Values estimated by a neural network for real and hypothetical materials (not calculations).

ML-DFT (r2SCAN) run on monoclinic Pd2SrSe4 (P2_1/m, No. 11) (remark: without LO-TO splitting) finished: highest zone-center phonon frequency = 270 cm-1
ML-DFT (r2SCAN) run on monoclinic RaMoO6Se (P2_1/c, No. 14) (remark: without LO-TO splitting) finished: highest zone-center phonon frequency = 924 cm-1
ML-DFT (r2SCAN) run on orthorhombic Ta3YN6 (Pnma, No. 62) (remark: without LO-TO splitting) finished: highest zone-center phonon frequency = 853 cm-1
ML-r²SCAN+U run on cubic FeSr2SbO6 (Fm-3m, No. 225) (remark: without LO-TO splitting) finished: highest zone-center phonon frequency = 794 cm-1
ML-DFT (r2SCAN) run on trigonal W2ZrO8 (P-3m1, No. 164) (remark: without LO-TO splitting) finished: highest zone-center phonon frequency = 1037 cm-1
ML-DFT (r2SCAN) run on tetragonal Mn2NbAl2Si2W (I-4, No. 82) (remark: without LO-TO splitting) finished: highest zone-center phonon frequency = 434 cm-1
ML-DFT (r2SCAN) run on triclinic Mo2CoZnO10 (P-1, No. 2) (remark: without LO-TO splitting) finished: highest zone-center phonon frequency = 1080 cm-1
ML-DFT (r2SCAN) run on orthorhombic NiTh3Te2O12 (Pmc2_1, No. 26) (remark: without LO-TO splitting) finished: highest zone-center phonon frequency = 742 cm-1
ML-DFT (r2SCAN) run on triclinic SnCu3CrSc2Ba2S9 (P-1, No. 2) (remark: without LO-TO splitting) finished: highest zone-center phonon frequency = 347 cm-1
ML-DFT (r2SCAN) run on trigonal Na4P2S6 (P-3m1, No. 164) (remark: without LO-TO splitting) finished: highest zone-center phonon frequency = 596 cm-1
ML-r²SCAN+U run on triclinic Mn2Ca3O6 (P-1, No. 2) (remark: without LO-TO splitting) finished: highest zone-center phonon frequency = 660 cm-1
ML-DFT (r2SCAN) run on Mg2BeAl3Te8 (R-3m) (remark: without LO-TO splitting) finished: highest zone-center phonon frequency = 358 cm-1
ML-r²SCAN+U run on cubic HfCrSbO6 (I4_132, No. 214) (remark: without LO-TO splitting) finished: highest zone-center phonon frequency = 777 cm-1
ML-DFT (r2SCAN) run on hexagonal In2Co3Ca (P6_3/mmc, No. 194) (remark: without LO-TO splitting) finished: highest zone-center phonon frequency = 254 cm-1
ML-DFT (r2SCAN) run on CsNO2 (P42/ncm) (remark: without LO-TO splitting) finished: highest zone-center phonon frequency = 1396 cm-1
ML-r²SCAN+rVV10 run on monoclinic NpPb2Li3S6 (C2/m, No. 12) (remark: without LO-TO splitting) finished: highest zone-center phonon frequency = 330 cm-1
ML-DFT (r2SCAN) run on hexagonal AlMgSr2B3O9 (P6_3/m, No. 176) (remark: without LO-TO splitting) finished: highest zone-center phonon frequency = 1333 cm-1
ML-DFT (r2SCAN) run on cubic PaLaO4 (Fd-3m, No. 227) (remark: without LO-TO splitting) finished: highest zone-center phonon frequency = 603 cm-1
ML-DFT (r2SCAN) run on monoclinic InRbAs4 (C2, No. 5) (remark: without LO-TO splitting) finished: highest zone-center phonon frequency = 255 cm-1
ML-r²SCAN+U run on tetragonal V3CrCa4O12 (I4_1/a, No. 88) (remark: without LO-TO splitting) finished: highest zone-center phonon frequency = 787 cm-1
ML-r²SCANh run on cubic double perovskite WCaSr2O6 (remark: without LO-TO splitting) finished: highest zone-center phonon frequency = 880 cm-1
ML-DFT (r2SCAN) run on tetragonal MgCa3S4 (P4/mmm, No. 123) (remark: without LO-TO splitting) finished: highest zone-center phonon frequency = 307 cm-1
ML-r²SCAN+rVV10 run on rhombohedral CrBr3O9 (R-3, No. 148) (remark: without LO-TO splitting) finished: highest zone-center phonon frequency = 894 cm-1
ML-r²SCANh run on triclinic SnHgK2TeSeS2 (P1, No. 1) (remark: without LO-TO splitting) finished: highest zone-center phonon frequency = 339 cm-1